ML-DFT (r2SCAN) predicts that amorphous SiO2/HfO2 with an oxide layer of 75% Po and 25% Dy (remark: a learned potential made the glass; this method failed a lab check; the HfO2 is largely crystalline) has a threshold-voltage change (ΔVTH) of -0.79 V.

ML-DFT (r2SCAN) predicts that an amorphous SiO2/HfO2 stack with an oxide layer whose cations are 75% scandium and 25% barium (remark: a learned potential made the glass; this method failed a lab check; the HfO2 is largely crystalline) has a threshold-voltage change (ΔVTH) of -0.56 V.

ML-DFT (r2SCAN) gives an amorphous SiO2/HfO2 stack with an oxide layer whose cations are 50% aluminum and 50% gadolinium (remark: a learned potential made the glass; this method failed a lab check; the HfO2 is largely crystalline) a threshold-voltage change (ΔVTH) of -0.21 V.

ML-DFT (r2SCAN) gives an amorphous SiO2/HfO2 stack with an oxide layer whose cations are 75% protactinium and 25% vanadium (remark: a learned potential made the glass; this method failed a lab check; the HfO2 is largely crystalline) a threshold-voltage change (ΔVTH) of -0.26 V.

ML-DFT (r2SCAN) gives amorphous SiO2/HfO2 with an oxide layer of 50% Sm and 50% Te (remark: a learned potential made the glass; this method failed a lab check; the HfO2 is largely crystalline) a threshold-voltage change (ΔVTH) of -0.53 V.

ML-DFT (r2SCAN) gives an amorphous SiO2/HfO2 stack with an oxide layer whose cations are 50% lithium and 50% germanium (remark: a learned potential made the glass; this method failed a lab check; the HfO2 is largely crystalline) a threshold-voltage change (ΔVTH) of -0.54 V.

ML-DFT (r2SCAN) gives amorphous SiO2/HfO2 with an oxide layer of 50% Cs and 50% V (remark: a learned potential made the glass; this method failed a lab check; the HfO2 is largely crystalline) a threshold-voltage change (ΔVTH) of -1.27 V.

ML-DFT (r2SCAN) gives an amorphous SiO2/HfO2 stack with a layer of germanium oxide (remark: a learned potential made the glass; this method failed a lab check; the HfO2 is largely crystalline) a threshold-voltage change (ΔVTH) of -0.06 V.

ML-DFT (r2SCAN) gives an amorphous SiO2/HfO2 stack with an oxide layer whose cations are 50% aluminum and 50% thulium (remark: a learned potential made the glass; this method failed a lab check; the HfO2 is largely crystalline) a threshold-voltage change (ΔVTH) of -0.09 V.

ML-DFT (r2SCAN) gives amorphous SiO2/HfO2 with an oxide layer of Mo, at 10.9×10¹⁴ cations/cm² (remark: a learned potential made the glass; this method failed a lab check; the HfO2 is largely crystalline) a threshold-voltage change (ΔVTH) of -0.25 V.

ML-DFT (r2SCAN) predicts that an amorphous SiO2/HfO2 stack with an oxide layer whose cations are 50% lutetium and 50% tantalum (remark: a learned potential made the glass; this method failed a lab check; the HfO2 is largely crystalline) has a threshold-voltage change (ΔVTH) of -0.08 V.

ML-DFT (r2SCAN) gives amorphous SiO2/HfO2 with an oxide layer of 75% Mo and 25% Be (remark: a learned potential made the glass; this method failed a lab check; the HfO2 is largely crystalline) a threshold-voltage change (ΔVTH) of -0.12 V.

ML-DFT (r2SCAN) gives an amorphous SiO2/HfO2 stack with a layer of phosphorus oxide (remark: a learned potential made the glass; this method failed a lab check; the HfO2 is largely crystalline) a threshold-voltage change (ΔVTH) of -0.48 V.

ML-DFT (r2SCAN) gives amorphous SiO2/HfO2 with an oxide layer of 75% Ce and 25% Ga (remark: a learned potential made the glass; this method failed a lab check; the HfO2 is largely crystalline) a threshold-voltage change (ΔVTH) of -0.41 V.

ML-DFT (r2SCAN) gives an amorphous SiO2/HfO2 stack with an oxide layer whose cations are 75% cesium and 25% barium (remark: a learned potential made the glass; this method failed a lab check; the HfO2 is largely crystalline) a threshold-voltage change (ΔVTH) of -2.08 V.

ML-DFT (r2SCAN) predicts that an amorphous SiO2/HfO2 stack with an oxide layer whose cations are 75% promethium and 25% tantalum (remark: a learned potential made the glass; this method failed a lab check; the HfO2 is largely crystalline) has a threshold-voltage change (ΔVTH) of -0.40 V.